Estimated by a model fitted to DFT

When hexagonal LaCu₂ (10-10)/cubic SrF₂ (110) is calculated with surrogate r²SCAN+rVV10 (remark: this method failed a lab check: work of separation), the work of separation is 0.99 J/m².
We ran surrogate r²SCAN+rVV10 on P4/nmm InBi(102) on I-42d CuBSe2(110) (remark: this method failed a lab check: work of separation) and found that its work of separation is 0.43 J/m².
When cubic HfN (100)/hexagonal MgB₂ (10-11) is calculated with surrogate r²SCAN+rVV10, the work of separation is 2.07 J/m².
When cubic Pd (111)/trigonal ZrTe₂ (0001) is calculated with surrogate r²SCAN+rVV10, the work of separation is 1.37 J/m².